Predictions of a model fitted to DFT for known or invented materials (not calculations).

We ran ML-r2SCAN, averaged at 300 K, over all directions on TbClBr2 (space group Pbam, orthorhombic) and found that its direction-averaged hole mass is 1.72 mₑ. When Ba(OH)2·H2O (space group Pmc21) is calculated with ML-r2SCAN+rVV10, the m_h* is 4.7 mₑ. We ran ML-r²SCAN on Ge(PO4)(OH) (space group P-1) and found that its m_h* is 2.96 mₑ. When Li2HfSe3 (space group Cmcm, orthorhombic) is calculated with ML-r2SCAN+rVV10, the m_h* is 0.50 mₑ. When Ge15H8FNO2 (space group P-1, triclinic) is calculated with ML-r2SCAN+rVV10, the m_h* is 0.76 mₑ. We ran ML-r2SCAN+U on MnFe2TeO8 (space group Cmmm, orthorhombic) and found that its m_h* is 1.84 mₑ. We ran ML-r²SCAN on Na8Lu3Tl4InF24 (space group Fm-3m, cubic) and found that its m_h* is 4.1 mₑ. When Ca3B2Sb4 (space group Pnnm, orthorhombic) is calculated with ML-r2SCAN+rVV10, the m_h* is 0.293 mₑ. We ran ML-r2SCAN+rVV10 on Rb4GaBr5 (space group I4, tetragonal) and found that its m_h* is 2.26 mₑ. When Ca3GeSe3S (space group R3m, rhombohedral) is calculated with ML-r2SCAN+rVV10, the m_h* is 0.47 mₑ. When C13H10N2O6 (space group I4mm, tetragonal) is calculated with ML-r2SCAN+rVV10, the m_h* is 7.4 mₑ. We ran ML-r²SCAN on ordered Cs0.5Li0.5S (space group Pnnm, orthorhombic) and found that its m_h* is 1.66 mₑ. We ran ML-r²SCAN on Na3Sc2LaS6 (space group C2/m, monoclinic) and found that its m_h* is 1.03 mₑ. When Ba6N3Br2Cl (space group P2/c, monoclinic) is calculated with ML-r2SCAN+rVV10, the m_h* is 3.8 mₑ. When Tm2O2Te (space group I4/mmm, tetragonal) is calculated with ML-r²SCAN, the m_h* is 0.42 mₑ. When Cs2PtTe2 (space group Immm, orthorhombic) is calculated with ML-r²SCAN, the m_h* is 1.00 mₑ. We ran ML-r2SCAN+U+rVV10 on MgMnAu2O6 (space group C2/c, monoclinic) and found that its m_h* is 4.0 mₑ. We ran ML-r2SCAN+rVV10 on Cs8La6SnTe13S3 (space group C2/m, monoclinic) and found that its m_h* is 1.91 mₑ. When ZnGe2P2 (space group C2, monoclinic) is calculated with ML-r2SCAN+rVV10, the m_h* is 0.34 mₑ. We ran ML-r2SCAN+U on Li2NiSiO4 (space group Pc, monoclinic) and found that its m_h* is 10.6 mₑ. When Ag2Nb3F9 (space group C2/m, monoclinic) is calculated with ML-r2SCAN+rVV10, the m_h* is 3.5 mₑ. When Rb2LiBS3 (space group C2, monoclinic) is calculated with ML-r2SCAN+rVV10, the m_h* is 2.90 mₑ. We ran ML-r2SCAN+rVV10, averaged at 300 K on Ca3Ta2O8 (space group C2/c, monoclinic) and found that its direction-averaged hole mass is 4.9 mₑ. We ran an ML model of a calculation of effective masses (r2SCAN on HSE06+D3's structure, without spin-orbit coupling) on Bi2Ga4Te9 (space group P2_1/m, monoclinic) and found that its direction-averaged hole mass is 0.67 mₑ.